props['BaLaC2S6Cl']['ML-estimated formation enthalpy'] = '-1.1 eV/at.'

props['Cs2Ni2Te9']['ML-estimated formation enthalpy'] = '-0.40 eV/at.'